Approximate values from a learned model (not first-principles results)

1. triclinic Lu₁₀MnH₂₂C₁₀Br₂O₂₇ [#2]: ML-r²SCAN+U+rVV10 elastic shear modulus 23.2 GPa
2. monolayer GeSe supported on Re (0001): ML-r²SCAN+rVV10 with HSE06 band edges (remark: this method failed a lab check) n-type SBH 0.90 eV
3. orthorhombic Ag₃Sc₃HfSe₈ [#18]: ML-r2SCAN elastic shear modulus 20.7 GPa
4. trigonal Ti₂Ni₄AlBi [#156]: ML-r2SCAN intraband plasma frequency 2.51 eV
5. tetragonal GeSi₃S₈ [#81], (001)-oriented surface: ML-r²SCAN+rVV10 γ_surf 0.51 J/m^2
6. Nb₂PC MAX phase, (0001)-oriented surface: ML-r2SCAN workfunction 5.43 eV
7. monoclinic Na₂AlGaSiGe [#8]: ML-r2SCAN elastic shear modulus 31.2 GPa
8. cubic GaAl₃N₄ [#215], Co incorporated on the Al sublattice (CoAl), in the growth limit that most favours this defect: ML-r²SCAN with HSE06 band edges (remark: further charges may be stable) midgap formation energy 2.38 eV
9. Ag₃AsSe₃ (112̄0) [R3c] grown on Ca₅P₃O₁₂F (112̄0) [P6₃/m]: ML-r²SCAN+rVV10 with HSE06 band edges valence band offset (Ag₃AsSe₃ relative to Ca₅P₃O₁₂F) 3.11 eV
10. cubic Sr₂MgB₄IrO₁₂ [#225]: ML-HSE06 estimated E_gap 1.60 eV
11. monoclinic Ca₂MnPtO₆ [#12]: ML-HSE06 high-frequency dielectric constant 7.13
12. amorphous SiO₂/HfO₂ interface modified by an oxide layer of 50 at.% V and 50 at.% Ti on a cation basis: ML-r2SCAN (remark: a learned potential made the glass; this method failed a lab check; the HfO2 is largely crystalline) Vth change -0.207 V